# Learned estimates of DFT results for known or invented materials

According to ML-r2SCAN+rVV10, amorphous AlTaCaOx (Al:Ta:Ca = 80:13:7) (remark: a learned potential made the glass) has a Young's modulus (Y) of 140 GPa.
At the ML-r2SCAN+rVV10 level, amorphous La0.54Ba0.25Hf0.21Ox (remark: a learned potential made the glass) shows a Young's modulus (Y) of 70 GPa.
At the ML-r2SCAN+rVV10 level, amorphous Pb54Ba21S15Bi10 oxide (remark: a learned potential made the glass) shows a Young's modulus (Y) of 29.4 GPa.
At the ML-r2SCAN+rVV10 level, amorphous P–Te–Se (9 at.% P, 10 at.% Te and 81 at.% Se) (remark: a learned potential made the glass) shows a Young's modulus (Y) of 13.3 GPa.
According to ML-r2SCAN+rVV10, amorphous BSiAlOx (B:Si:Al = 78:17:5) (remark: a learned potential made the glass) has a Young's modulus (Y) of 32.8 GPa.
According to ML-r2SCAN+rVV10, amorphous Ta–P–Se (10 at.% Ta, 31 at.% P and 59 at.% Se) (remark: a learned potential made the glass) has a Young's modulus (Y) of 19.4 GPa.
At the ML-r2SCAN+rVV10 level, amorphous Si-Sc-O-N (cation ratio Si:Sc = 57:43, N/(N+O) = 0.22) (remark: a learned potential made the glass) shows a Young's modulus (Y) of 115 GPa.
According to ML-r2SCAN+rVV10, amorphous Si70B26H4 at 2.269 g/cm³ (remark: a learned potential made the glass) has a Young's modulus (Y) of 123 GPa.
At the ML-r2SCAN+rVV10 level, amorphous Ga–As–S (5 at.% Ga, 14 at.% As and 81 at.% S) (remark: a learned potential made the glass) shows a Young's modulus (Y) of 12.7 GPa.
According to ML-r2SCAN+rVV10, amorphous Nb0.6Al0.4Ox (remark: a learned potential made the glass) has a Young's modulus (Y) of 90 GPa.
According to ML-r2SCAN+rVV10, amorphous Ti–As–Te (25 at.% Ti, 27 at.% As and 48 at.% Te) (remark: a learned potential made the glass) has a Young's modulus (Y) of 30.4 GPa.
At the ML-r2SCAN level, amorphous Zr–Co–Hf–Ta (72 at.% Zr, 14 at.% Co, 7 at.% Hf and 7 at.% Ta) (remark: a learned potential made the glass; the modulus is about 15% above a fully relaxed glass's) shows a Young's modulus (Y) of 70 GPa.
At the ML-r2SCAN+rVV10 level, amorphous Al–As–Se (9 at.% Al, 13 at.% As and 78 at.% Se) (remark: a learned potential made the glass) shows a Young's modulus (Y) of 15.2 GPa.
According to ML-r2SCAN+rVV10, amorphous PGaOx (P:Ga = 76:24) (remark: a learned potential made the glass) has a Young's modulus (Y) of 54 GPa.
According to ML-r2SCAN, amorphous Fe–Co–Zr–B (35 at.% Fe, 11 at.% Co, 8 at.% Zr and 46 at.% B) (remark: a learned potential made the glass; the modulus is about 15% above a fully relaxed glass's) has a Young's modulus (Y) of 221 GPa.
At the ML-r2SCAN+rVV10 level, amorphous TiMgOx (Ti:Mg = 92:8) (remark: a learned potential made the glass) shows a Young's modulus (Y) of 124 GPa.
According to ML-r2SCAN+rVV10, amorphous C:H (6 at.% H, density 2.631 g/cm³) (remark: a learned potential made the glass) has a Young's modulus (Y) of 436 GPa.
According to ML-r2SCAN+rVV10, amorphous Ge42Bi38Ga20 oxide (remark: a learned potential made the glass) has a Young's modulus (Y) of 57 GPa.
At the ML-r2SCAN+rVV10 level, amorphous Ag–Sb–Te–Se (12 at.% Ag, 26 at.% Sb, 59 at.% Te and 3 at.% Se) (remark: a learned potential made the glass) shows a Young's modulus (Y) of 25.0 GPa.
According to ML-r2SCAN+rVV10, amorphous Hf–Sc–N (55 at.% Hf, 17 at.% Sc and 28 at.% N, density 2.701 g/cm³) (remark: a learned potential made the glass) has a Young's modulus (Y) of 161 GPa.
At the ML-r2SCAN+rVV10 level, amorphous Zn0.29Al0.28Sn0.22In0.21Ox (remark: a learned potential made the glass) shows a Young's modulus (Y) of 118 GPa.
According to ML-r2SCAN+rVV10, amorphous Mg34Hf32Ni22Si12 oxide (remark: a learned potential made the glass) has a Young's modulus (Y) of 125 GPa.
According to ML-r2SCAN+rVV10, amorphous Ta–Y–H (52 at.% Ta, 36 at.% Y and 12 at.% H, density 3.070 g/cm³) (remark: a learned potential made the glass) has a Young's modulus (Y) of 123 GPa.
At the ML-r2SCAN+rVV10 level, amorphous Ba-Mg-O-N (cation ratio Ba:Mg = 50:50, N/(N+O) = 0.15) (remark: a learned potential made the glass) shows a Young's modulus (Y) of 57 GPa.